Surrogate-model predictions

Y5Si3(10-10)/TaB(010) stack; surrogate r2SCAN+rVV10; work per unit area to separate the interface into two free surfaces 3.7 J/m2